Rough figures, taken from calculations and perturbed at random.

Using approximate r2SCAN, we find that the energy of segregation to the interface from within In₀.₅Ga₀.₅As for Sb in place of As at the interface of In0.5Al0.5As on In0.5Ga0.5As(001) (1.44×10¹⁴ per cm²) is -0.1 eV.
Going by approximate r2SCAN, the energy of segregation to the interface from within GaAs for scandium substituted for aluminum or gallium at the interface between Al₀.₂₅Ga₀.₇₅As and the GaAs(001) substrate (areal density 1.56 × 10¹⁴ cm⁻²) should be about -0.1 eV.
What does approximate r2SCAN give for the energy of segregation to the interface from within GaAs of Bi_As at the In₀.₂₅Ga₀.₇₅As/GaAs(001) interface (areal density 1.56 × 10¹⁴ cm⁻²)? about 0.03 eV.
When S in place of Ge or Si at the interface of Si0.75Ge0.25 on Si(110) (0.6×10¹⁴ per cm²) (remark: the alloy is an ordered stand-in) is treated with approximate r2SCAN, the impurity energy at the interface relative to the Si interior is about -0.09 eV.
We report the approximate HSE06 energy of segregation to the interface from within InP for In₀.₅Ga₀.₅As on InP(001) with H incorporated interstitially at the interface (areal density 1.43 × 10¹⁴ cm⁻²) as about 0.04 eV.
The approximate r2SCAN value of the impurity energy at the interface relative to the Si interior for the Ge/Si(110) heterostructure with an interfacial Ge or Si atom replaced by Se (areal density 0.8 × 10¹⁴ cm⁻²) is about -0.2 eV.
According to approximate HSE06, the impurity energy at the interface relative to the Si interior for Na as an interstitial at the interface of Si0.5Ge0.5 on Si(001) (1.69×10¹⁴ per cm²) (remark: the alloy is an ordered stand-in) equals about -0.22 eV.
Entry for C in place of N at the interface of Al0.25Ga0.75N on GaN(0001) (2.85×10¹⁴ per cm²): approximate r2SCAN energy of segregation to the interface from within Al₀.₂₅Ga₀.₇₅N = about -0.25 eV.
The entry for Cd_Ga at the InAs/GaSb(001) interface (areal density 1.33 × 10¹⁴ cm⁻²) records the approximate r2SCAN energy of segregation to the interface from within GaSb as -0.08 eV.
According to approximate r2SCAN, the energy of segregation to the interface from within Si₀.₅Ge₀.₅ for the Si₀.₅Ge₀.₅/Si(110) heterojunction with H incorporated interstitially at the interface (areal density 1.19 × 10¹⁴ cm⁻²) (remark: the alloy is an ordered stand-in) equals -0.1 eV.
The approximate r2SCAN functional places the impurity energy at the interface relative to the Si interior for Ga substituting for Ge or Si at the Si₀.₇₅Ge₀.₂₅/Si(110) heterointerface (areal density 1.19 × 10¹⁴ cm⁻²) (remark: the alloy is an ordered stand-in) at about -0.13 eV.
What does approximate r2SCAN give for the energy of segregation to the interface from within In₀.₅Ga₀.₅As of Zn in place of Al, Ga or In at the interface of In0.5Al0.5As on In0.5Ga0.5As(001) (0.72×10¹⁴ per cm²)? about -0.02 eV.
Q: What is the approximate r2SCAN energy of segregation to the interface from within In₀.₅Ga₀.₅As for Bi_As at the In₀.₅Al₀.₅As/In₀.₅Ga₀.₅As(001) interface (areal density 0.72 × 10¹⁴ cm⁻²)? A: about -0.03 eV.
For Mg replacing Al, Ga or In at the interface of In₀.₅Al₀.₅As grown on (001) In₀.₅Ga₀.₅As (areal density 0.72 × 10¹⁴ cm⁻²), the energy of segregation to the interface from within In₀.₅Ga₀.₅As expected from approximate r2SCAN is about 0.08 eV.
For Sc in place of Ga or In at the interface of In0.25Ga0.75As on GaAs(001) (0.78×10¹⁴ per cm²), approximate r2SCAN gives the energy of segregation to the interface from within GaAs as -0.20 eV.
Property: energy of segregation to the interface from within In₀.₅Al₀.₅P; system: B replacing Al, Ga or In at the interface of In₀.₅Al₀.₅P grown on (001) In₀.₅Ga₀.₅P (areal density 1.55 × 10¹⁴ cm⁻²); approximate HSE06 value: about -0.2 eV.
At the approximate HSE06 level, the energy of segregation to the interface from within Si₀.₇₅Ge₀.₂₅ for In in place of Ge or Si at the interface of Si on Si0.75Ge0.25(001) (1.66×10¹⁴ per cm²) (remark: the alloy is an ordered stand-in) is -0.08 eV.
